Surrogate-model predictions

Calculations on TeO3(01-12) on top of InNbO4(010) with surrogate r2SCAN+rVV10 yield an interfacial work of separation of 1.83 J m-2.
With surrogate r2SCAN+rVV10, we obtain for CdF2(110) on top of GaSb(110) an interfacial work of separation of 0.71 J m-2.
With surrogate r2SCAN+rVV10, we obtain for NiSb(10-11) on top of FeRh(111) an interfacial work of separation of 3.64 J m-2.
Calculations on Hf2Si(001) on top of MoSi2(001) with surrogate r2SCAN+rVV10 yield an interfacial work of separation of 4.39 J m-2.
With surrogate r2SCAN+rVV10, we obtain for PtSe2(0001) on top of RbHoO2(10-11) (remark: this method failed a lab check: work of separation) an interfacial work of separation of 0.34 J m-2.
With surrogate r2SCAN+rVV10, we obtain for CuAu(101)/TiB(210) (remark: this method has passed no lab check, and failed one on pairs that react) an interfacial work of separation of 3.32 J m-2.
Calculations on YSi(001) on top of LaCu2(10-10) with surrogate r2SCAN+rVV10 yield an interfacial work of separation of 2.84 J m-2.
Calculations on Ni3B(001) on top of BeO(10-10) with surrogate r2SCAN+rVV10 (remark: this method failed a lab check: work of separation) yield an interfacial work of separation of 1.22 J m-2.
Calculations on YB2(10-11) on top of AlF3(0001) with surrogate r2SCAN+rVV10 (remark: this method failed a lab check: work of separation) yield an interfacial work of separation of 1.33 J m-2.
Calculations on TmMg(110) on top of NiSi2(111) with surrogate r2SCAN+rVV10 yield an interfacial work of separation of 2.97 J m-2.
Calculations on PtSb(10-10) on top of AlF3(11-20) with surrogate r2SCAN+rVV10 (remark: this method failed a lab check: work of separation) yield an interfacial work of separation of 0.31 J m-2.
With surrogate r2SCAN+rVV10, we obtain for Tc(10-11) on top of CoSn2(110) an interfacial work of separation of 3.5 J m-2.
With surrogate r2SCAN+rVV10, we obtain for YIr2(110) on top of rhombohedral GeTe(11-20) (remark: this method failed a lab check: work of separation) an interfacial work of separation of 2.74 J m-2.
With surrogate r2SCAN+rVV10, we obtain for monoclinic MoO2(100) on top of Al5C3N(0001) (remark: this method failed a lab check: work of separation) an interfacial work of separation of 1.52 J m-2.
Calculations on Pnma ZrPtGe(001) on Cmcm VB(111) with surrogate r2SCAN+rVV10 yield an interfacial work of separation of 3.49 J m-2.
Calculations on Re(0001)/CaWO4(112) with surrogate r2SCAN+rVV10 (remark: this method failed a lab check: a work of adhesion's change between two substrates) yield an interfacial work of separation of 0.93 J m-2.
With surrogate r2SCAN+rVV10, we obtain for YF3(010) on top of HfGeTe4(010) an interfacial work of separation of 0.21 J m-2.
Calculations on NiAl(111) on top of TiSi2(001) [Cmcm] with surrogate r2SCAN+rVV10 yield an interfacial work of separation of 3.48 J m-2.
With surrogate r2SCAN+rVV10, we obtain for MgAu(110) on top of Pd(111) an interfacial work of separation of 3.16 J m-2.
Calculations on TaB2(10-12) on top of KMgF3(100) with surrogate r2SCAN+rVV10 (remark: this method failed a lab check: work of separation) yield an interfacial work of separation of 1.06 J m-2.
Calculations on Pm-3m NbO(110) on Cmcm Fe3Al2Si4(010) with surrogate r2SCAN+rVV10 yield an interfacial work of separation of 2.56 J m-2.
Calculations on YB2(10-11) on top of PtS(101) with surrogate r2SCAN+rVV10 (remark: this method failed a lab check: work of separation) yield an interfacial work of separation of 2.69 J m-2.
With surrogate r2SCAN+rVV10, we obtain for Ca(111) on MoSi-ended Mo3Si(001) (A15 structure) (remark: this method has passed no lab check, and failed one on pairs that react) an interfacial work of separation of 2.37 J m-2.
Calculations on Pm-3m Ti3InN(100) on I-42d MgSiAs2(101) with surrogate r2SCAN+rVV10 (remark: this method failed a lab check: work of separation) yield an interfacial work of separation of 2.29 J m-2.
With surrogate r2SCAN+rVV10, we obtain for TaGe2(10-11) on top of Ir3Si(110) an interfacial work of separation of 4.54 J m-2.
Calculations on Al3Sc(111)/KCl(001) with surrogate r2SCAN+rVV10 (remark: this method failed a lab check: a work of adhesion's change between two substrates) yield an interfacial work of separation of 0.31 J m-2.
Calculations on Fm-3m Pt(111) on Pm-3n Nb3Sn(110) with surrogate r2SCAN+rVV10 yield an interfacial work of separation of 6.09 J m-2.
Calculations on Ni2Ge(001) on top of Lu2O3(110) with surrogate r2SCAN+rVV10 (remark: this method failed a lab check: work of separation) yield an interfacial work of separation of 2.12 J m-2.
Calculations on TiSb2(101) on top of AgAlS2(110) with surrogate r2SCAN+rVV10 (remark: this method failed a lab check: work of separation) yield an interfacial work of separation of 0.89 J m-2.
Calculations on KH(100) on top of HgCdTe2(001) [zincblende (100)] with surrogate r2SCAN+rVV10 yield an interfacial work of separation of 0.45 J m-2.
With surrogate r2SCAN+rVV10, we obtain for CaZn2P2(0001) on top of SrMg2As2(0001) an interfacial work of separation of 1.02 J m-2.
With surrogate r2SCAN+rVV10, we obtain for ThRh3(111) on top of Xe(111) (remark: this method failed a lab check: work of separation) an interfacial work of separation of 0.3 J m-2.